{"formula": "In0.75Ga0.25As/GaSb on GaAs0.375Sb0.625(001)", "xc": "ML-HSE06 with spin–orbit coupling", "remark": "this method failed a lab check", "barrier height for holes going from In0.75Ga0.25As to GaSb [eV]": -0.7}
{"formula": "interface of In0.1875Ga0.8125As with In0.1875Al0.8125P, strained to InAs0.5625P0.4375 (001)", "xc": "ML-HSE06 with spin–orbit coupling", "remark": "this method failed a lab check", "barrier height for holes going from In0.1875Ga0.8125As to In0.1875Al0.8125P [eV]": 0.6}
{"formula": "interface of In0.125Al0.6875Ga0.1875N with In0.25Al0.5Ga0.25N, strained to Al0.1875Ga0.8125N (0001)", "xc": "ML-HSE06 with spin–orbit coupling", "remark": "this method failed a lab check", "barrier height for holes going from In0.125Al0.6875Ga0.1875N to In0.25Al0.5Ga0.25N [eV]": -0.3}
{"formula": "interface of InP with In0.5Ga0.5As0.6875P0.3125, strained to In0.625Al0.375As (001)", "xc": "ML-HSE06 with spin–orbit coupling", "remark": "this method failed a lab check", "barrier height for holes going from InP to In0.5Ga0.5As0.6875P0.3125 [eV]": -0.4}
{"formula": "interface of Mg0.25Zn0.75O with GaN, strained to GaN (0001)", "xc": "ML-HSE06 with spin–orbit coupling", "remark": "this method failed a lab check", "barrier height for holes going from Mg0.25Zn0.75O to GaN [eV]": -0.1}
{"formula": "interface of GaSb with In0.875Al0.125As0.75Sb0.25, strained to In0.0625Ga0.9375Sb (001)", "xc": "ML-HSE06 with spin–orbit coupling", "remark": "this method failed a lab check", "barrier height for holes going from GaSb to In0.875Al0.125As0.75Sb0.25 [eV]": 0.4}
{"formula": "interface of Si0.84375Ge0.15625 with Si0.78125Ge0.21875, strained to Si0.75Ge0.25 (001)", "xc": "ML-HSE06 with spin–orbit coupling", "remark": "this method failed a lab check", "barrier height for holes going from Si0.84375Ge0.15625 to Si0.78125Ge0.21875 [eV]": 0.0}
{"formula": "interface of In0.75Al0.25As with In0.6875Al0.3125As, strained to In0.375Al0.625As (001)", "xc": "ML-HSE06 with spin–orbit coupling", "remark": "this method failed a lab check", "barrier height for holes going from In0.75Al0.25As to In0.6875Al0.3125As [eV]": 0.0}